Crystal  Space group  Case  Theory  Remark  Result
AlGaN2(10-10) with a VB2 overlayer  -  -  ML-DFT (r2SCAN)  -  specific interface energy γi 2.2 J/m2
BiYO3/LaScO3 (substrate: GdScO3(001))  -  -  an ML model of a dielectric-dependent hybrid + spin-orbit coupling  this method failed a lab check  hole barrier from BiYO3 into LaScO3 1.1 eV
CdS1−xSex (x = 0.5625)/AlxGa1−xSb (x = 0.6875) (substrate: GaSb(110))  -  -  ML-HSE06 + spin-orbit coupling  this method failed a lab check  hole barrier from CdS0.4375Se0.5625 into Al0.6875Ga0.3125Sb -1.5 eV
CoMnRuSb  #216  -  ML-PBEsol + spin-orbit coupling  -  bulk resistivity at room temperature 21 micro-ohm cm
Sn3P4  P-43m  (100) surface, from the bulk band edges  ML-DFT (r2SCAN)  -  valence band maximum below the vacuum level 5.4 eV
Lu9Sc4Nb3C16  P-31m  -  ML-DFT (PBEsol)  -  elastic shear modulus 107 GPa
1L-antimonene in contact with Nb2CS2  -  -  ML-r2SCAN+rVV10 with HSE06 band edges  this method failed a lab check  n-type barrier height 1.6 eV
TaCoSe4 bilayer  -  -  ML-r2SCAN+rVV10  this method failed a lab check  W_sep 0.34 J/m2
Cr3GaO6  #31  -  ML-r2SCAN+U  -  formation energy -2.3 eV atom⁻¹
InxGa1−xP (x = 0.125)/AlAs1−xPx (x = 0.25) (substrate: GaAs(001))  -  -  ML-HSE06 + spin-orbit coupling  this method failed a lab check  hole barrier from In0.125Ga0.875P into AlAs0.75P0.25 0.3 eV
RbRhTaO6  P312  -  ML-PBEsol+U  -  ε(0) 21
Sc3Ir4Cu  P4/mmm  (110) surface  ML-DFT (r2SCAN)  -  workfunction 4.3 eV
BeS2Zn  #33  -  ML-hybrid DFT (HSE06)  -  high-frequency dielectric constant 5.0
Ca6Co5In3IrRh9  #119  (001) facet  an ML model of the study of adsorption in HSE06 (starting from r2SCAN's structures)  -  adsorption energy E_ads of S at the HSE06 level -2.4 eV
Cs2KVSe4  Fddd  (001) surface  ML-r2SCAN+rVV10  -  valence band maximum below the vacuum level 4.4 eV
WAg2S4 bilayer  -  -  ML-r2SCAN+rVV10  this method failed a lab check  W_sep 0.24 J/m2
Ti3IrN  Cmcm  (100) surface  ML-DFT (r2SCAN)  -  DFT-r2SCAN COOH adsorption energy -3.0 eV
Al3C3Sc  #162  -  ML-DFT (r2SCAN)  -  K0 171 GPa
IrPt3Sn4  #11  (011) facet  ML-DFT (r2SCAN)  -  workfunction 4.5 eV
GaGe2InTe  #74  -  ML-hybrid DFT (HSE06)  -  predicted energy band gap 0.4 eV
largely disordered WY on top of amorphous HfO2  -  -  ML-DFT (r2SCAN)  a learned potential made the glass  work of separation W_sep without relaxation 4.1 J/m2
Ni2Si(101) (Co2Si type) with a Sb(0001) overlayer  -  -  ML-r2SCAN+rVV10  this method failed a lab check  ideal work of separation 1.4 J/m2
amorphous Ga9Sb14Se62Te15  -  -  an ML model of a learned potential  -  density 5.0 g/cc
AlNb3O6  #1  -  ML-DFT (r2SCAN)  -  hole effective mass 1.7 m_0
CsPd2S3  #166  N_S  ML-hybrid DFT (HSE06)  further charges may be stable  (0/-1) level relative to the valence band maximum 1.6 eV
O6Re2Ti  #55  (010) facet  ML-DFT (r2SCAN)  -  workfunction 5.4 eV
CdO4Sc2  #63  at 300 K  ML-r2SCAN+U  -  lattice thermal conductivity κ_pure of isotopically pure material 8 W m-1 K-1
MgIn on 6H-SiC(000-1)  -  -  ML-r2SCAN with HSE06 band edges  this method failed a lab check  n-type barrier height 1.7 eV
amorphous Sb5S56Se39  -  -  ML-r2SCAN+rVV10  a learned potential made the glass  Young's modulus of elasticity 11 GPa
amorphous Al45Si31Ba24 oxide  -  -  ML-DFT (r2SCAN)  a learned potential made the glass  total dielectric constant (electronic + ionic) 8
C2H9N4NaO3S  #2  -  ML-hybrid DFT (HSE06)  -  predicted energy band gap 4.7 eV
1L-InSe in contact with Ru(10-10)  -  -  ML-r2SCAN+rVV10 with HSE06 band edges  this method failed a lab check  n-type barrier height 1.0 eV